These calculated values have been blurred a little, so none is exact.

Property: hole barrier from the first layer into the second; system: the BiIn0.5Sc0.5O3–Ca0.5Sr0.5ZrO3 heterointerface, strained to BiScO3 (001); approximate dielectric-dependent hybrid + SOC value: about 1.4 eV.
Next is the Al0.25Ga0.75As/GaAs(001) interface, where approximate HSE06 puts the valence band offset (Al0.25Ga0.75As less GaAs) at 0.02 eV.
For substitutional In on Si site 4 of plane 3, with 4 Si nearest neighbors, in sample 2 of an amorphous Ti0.33Si0.67 contact to Si, the shift of the electron barrier expected from approximate HSE06 + SOC is 0.56 eV.
Q: What is the approximate HSE06 binding energy (positive if they attract) (between neutral defects) for the (Cl_O–Y_Zr) defect complex in monoclinic zirconium dioxide (P21/c)? A: 4.95 eV.
Evaluating the solute-vacancy binding energy (positive if they attract) for Pd migration by the vacancy mechanism in Cu (Fm-3m, fcc, on Cu's site, paired with a vacancy of Cu) with approximate r2SCAN gives about 0.10 eV.
Next is rhombohedral MoS2(0001) covered by cubic AlAs(110), where approximate r2SCAN+rVV10 with HSE06 band edges puts the conduction offset (film less substrate) at 0.58 eV.
For the metastable transition level above valence band (+2/+1) of interstitial O next to interstitial O in InGaZnO4 (P2/m, an ordered alloy), approximate HSE06 yields 0.98 eV.
The energy relative to the main interface site (in place of Ge, in the interior of Si0.25Ge0.75) that approximate r2SCAN assigns to the Ge/Si0.25Ge0.75(001) heterojunction with an interfacial Ge or Si atom replaced by Al (1.59×10¹⁴ per cm²) (remark: the alloy is an ordered stand-in) is about 0.11 eV.
Applied to the (Sn_Ga–O_i) defect complex in monoclinic gallium(III) oxide, approximate PBE0 gives the binding energy (positive if they attract) (Sn_Ga(+1) + O_i(-2) → Sn_Ga–O_i(-1)) as about 1.11 eV.
Our approximate HSE06 estimate of the metastable transition level below conduction band (+3/+2) for the (Mg_Zn–N_O) defect complex in wurtzite zinc oxide (remark: the host may rearrange around Mg_Zn–N_O(+3)) is about 1.9 eV.
Approximate r2SCAN migration barrier (within the (0 0 1) plane) for iron diffusing interstitially in tungsten diselenide (P63/mmc, bulk 2H, charge state +1, unpaired electrons: 3): 0.6 eV.
If approximate r2SCAN is used for the (Ti_Hf–V_Hf) defect complex in m-hafnia (remark: Ti_Hf–v_Hf(-4) may not be converged; Ti_Hf–v_Hf can rearrange into a lower defect), the resulting metastable transition level above valence band (-3/-4) is 1.10 eV.
